Values estimated by a neural network for possibly hypothetical materials.

formula; space group; system; method; remark; result
Ba2LaTaO6; R-3; interstitial Se, in the growth that favours it most; ML-r²SCAN with HSE06 band edges; further charges may be stable; ΔHf (EF = E_VBM + Eg/2) 3.86 eV
R-3c Ga2O3(0001) on P63mc CuI(0001)B, fit 2; -; -; ML-r²SCAN+rVV10 with HSE06 band edges; -; hole barrier from Ga2O3 into CuI -2.39 eV